{"compound": "LiK2P", "space_group": "#194", "method": "ML-r²SCAN shifted to the HSE06 gap", "Δn(589 nm)": 0.23}
{"compound": "Ta2LaNaO7", "space_group": "#36", "method": "ML-r²SCAN", "hole-polaron binding energy E_b [meV]": 392}
{"compound": "RhPt6Ru8Ir", "space_group": "#164", "method": "ML-r²SCAN", "electronic density of states at the Fermi level N(E_F) [per eV per atom]": 1.0}
{"compound": "Ni3OF5", "space_group": "Amm2", "method": "ML-r²SCAN+U shifted to the HSE06 gap", "predicted E_onset − E_g [eV]": 0.22}